HfSi2O6 [C2/c], (22-1) surface by ML-r²SCAN => filled surface states above valence top 0.8 eV
(110) LiMnSnO₄ surface [Imma, #74] by ML-r2SCAN+U => filled surface states above valence top 0.21 eV
La2ZrSn2Pb2O12 [R3m], (0001) surface by ML-r²SCAN => filled surface states above valence top 0.22 eV
(001) As₂O(SO₄)₂ surface [P-1, #2] by ML-r²SCAN => filled surface states above valence top 0.24 eV
(311) HfMn₂Se₄ surface [Fd-3m, #227] by ML-r2SCAN+U => filled surface states above valence top 0.31 eV
UH2C18N18O13 [P-1], (110) surface by ML-r²SCAN => filled surface states above valence top 0.19 eV
(01-12) Ba₄Nb₂WO₁₂ surface [R-3m, #166] by ML-r2SCAN+U => filled surface states above valence top 0.28 eV
(11-1) BaMnHgPF₁₂ surface [C2/c, #15] by ML-r²SCAN => filled surface states above valence top 0.28 eV
(0001) CaSrFe₄O₈ surface [P-31m, #162] by ML-r2SCAN+U => filled surface states above valence top 0.44 eV
C11H19NO5 [P21], (100) surface by ML-r²SCAN => filled surface states above valence top 0.19 eV
(010) Cs₁₄CrFe₁₇As₂O₃₉ surface [P2₁/c, #14] by ML-r2SCAN+U => filled surface states above valence top 0.23 eV
(100) YFeO₃ surface [Pnma, #62] by ML-r2SCAN+U => filled surface states above valence top 0.24 eV
Ag2CdSnS4 [I-42m], (101) surface by ML-r²SCAN => filled surface states above valence top 0.15 eV
(100) SrSeO₃ surface [Pnma, #62] by ML-r²SCAN => filled surface states above valence top 0.15 eV
(100) MgB₄O₇ surface [Cmcm, #63] by ML-r2SCAN+U => filled surface states above valence top 1.2 eV
SnO(SeO₄) [Pnma, #62], (120)-oriented surface by ML-r²SCAN => filled surface states above valence top 0.8 eV
(211) V₂P₄S₁₃ surface [P-1, #2] by ML-r2SCAN+rVV10 => filled surface states above valence top 0.20 eV
(10-10) Mg₃ReCl₇ surface [P6₃/mmc, #194] by ML-r²SCAN => filled surface states above valence top 0.22 eV
CuTiO3 [R3c], (10-10) surface by ML-r²SCAN => filled surface states above valence top 0.23 eV
(101) CaSr₂GaO₄F surface [I4/mcm, #140] by ML-r²SCAN => filled surface states above valence top 0.43 eV
(110) Zn₂GeO₄ surface [I-42d, #122] by ML-r²SCAN => filled surface states above valence top 0.7 eV
(100) Tl₃MnCl₅ surface [I4/mcm, #140] by ML-r2SCAN+U+rVV10 => filled surface states above valence top 0.16 eV
(1-20) MgHfSiO₅ surface [P-1, #2] by ML-r²SCAN => filled surface states above valence top 1.0 eV
(0001) Sr₃NiO₄ surface [R-3c, #167] by ML-r2SCAN+U => filled surface states above valence top 0.23 eV
(100) Mg₃Hf₂ZrN₆ surface [C2/m, #12] by ML-r²SCAN => filled surface states above valence top 0.13 eV
(10-1) La₂SiO₅ surface [C2/c, #15] by ML-r²SCAN => filled surface states above valence top 0.25 eV
(101) NiMo₂O₇ surface [P2₁, #4] by ML-r²SCAN => filled surface states above valence top 0.30 eV
BaZnS2 [Pnma], (101) surface by ML-r2SCAN+rVV10 => filled surface states above valence top 0.28 eV
(101) PbCe₂CdS₅ surface [I4/mcm, #140] by ML-r²SCAN => filled surface states above valence top 0.24 eV
BaLaAgSe3 [Cmcm], (010) surface by ML-r2SCAN+rVV10 => filled surface states above valence top 0.18 eV
(101) Ba₂ZrO₄ surface [Pbam, #55] by ML-r²SCAN => filled surface states above valence top 0.19 eV
(112) LuNbO₄ surface [I4₁/a, #88] by ML-r²SCAN => filled surface states above valence top 0.28 eV